Estimates, from a fitted model

# ML-estimated volume per atom [Å³ per atom]; ML-estimated Debye θ [K]; ML-estimated formation enthalpy [eV per atom]
monoclinic Ni6Pr2Si19 (C2/m) = 14.98 534 -0.42
I5O6Si2Y3 = 23.8 217 -2.67
KNa3Ru2O6 = 12.68 373 -1.56
InScO3 = 12.48 510 -2.92
AsLi2Rb = 24.6 257 -0.65
Li12LaY3Ti3S18 = 18.43 371 -1.76
Co2Pd3Sr = 17.01 279 -0.26
Ag2Cs2S4Sn = 29.3 162 -0.83
Li4Si23 = 18.27 578 -0.07
Br2Ce3Ge3 = 26.3 226 -1.35
SrCu3H6Br2O6 = 12.10 304 -1.25
S4Sm2Sr = 24.5 279 -2.39
Ag3K3Sb2 = 30.7 166 -0.33
GaInLi2S4 = 21.2 321 -1.16
monoclinic As2Ba2Cu2H12O15 (C2/c) = 10.60 344 -1.43
monoclinic Al6B3BrH8O6Zn2 (P21/c) = 12.52 429 -1.54
As6Ga3K9P2Zn3 = 27.9 233 -0.57
ClH2LiO5 = 10.12 370 -0.82
C3Yb4 = 17.72 233 -0.41
Ba5Cl4CuO12W4 = 17.49 268 -2.55
Al2P2Rb2Se9 = 29.3 176 -0.82
Ti4Cr1.84V0.16Ge5 = 15.00 463 -0.53
BTe3O9Cl3 = 17.54 231 -1.18
Cr2H14C6W2I4O7 = 14.71 202 -0.65
MgPH7C3NO5 = 9.47 407 -1.10
HMgNa3O8V2 = 12.01 478 -2.35
Br2Se = 32.6 118 -0.21
NaMnAsHO5 = 11.22 418 -1.72
Ca6H12I2PtS3 = 16.13 275 -0.98
Cs2As3.3V0.7Cu3O12F4 = 15.24 282 -1.75
CaFeGe = 19.83 319 -0.41
In5H7S = 17.02 197 0.04